Machine-learning estimates, not calculations

According to ML-estimated r²SCAN+rVV10, perovskite CaSnO3 (100) with a SrTiO3 (100) overlayer has a work of separation of 1.36 J/m². According to ML-estimated r²SCAN+rVV10, CuPd (110) on top of La2O3 (0001) (A-type sesquioxide type) (remark: this method failed a lab check: a work of adhesion's change between two substrates) has a work of separation of 1.1 J/m². At the ML-estimated r²SCAN+rVV10 level, Mo (110) on top of Sn-terminated CaSnO3 (010) (orthorhombic perovskite type) (remark: this method failed a lab check: a work of adhesion's change between two substrates) shows a work of separation of 3.09 J/m². According to ML-estimated r²SCAN+rVV10, Pt3Ge (112) with a ScNi2 (110) overlayer has a work of separation of 4.43 J/m². At the ML-estimated r²SCAN+rVV10 level, Ir (111) with a NbTe4 (111) overlayer shows a work of separation of 2.3 J/m². At the ML-estimated r²SCAN+rVV10 level, PtSn2 (111) with an In (001) overlayer shows a work of separation of 1.05 J/m². At the ML-estimated r²SCAN+rVV10 level, LuNbO4 (110) with a DyH2 (111) overlayer (remark: this method failed a lab check: work of separation) shows a work of separation of 1.18 J/m². At the ML-estimated r²SCAN+rVV10 level, Sr (10-11) with a Pt (100) overlayer shows a work of separation of 3.27 J/m².